# Predictions of a model fitted to DFT for real and hypothetical materials

We ran ML-DFT-r2SCAN on the (105) surface of Pd3Zn4 (I4/mmm) and found that its surface formation energy is 1.30 J m-2.
When amorphous Nb59H41 at 2.163 g/cm³ is calculated with ML-r2SCAN+rVV10 (remark: a learned potential made the glass), the Young's modulus E is 149 GPa.
When the Ga2AsSb (110)/VRh interface is calculated with ML-DFT-r2SCAN, the specific interfacial energy is 0.31 J m-2.
When AlGa3 (P63/mmc, no. 194) is calculated with ML-DFT-r2SCAN, the shear modulus of elasticity is 11.9 GPa.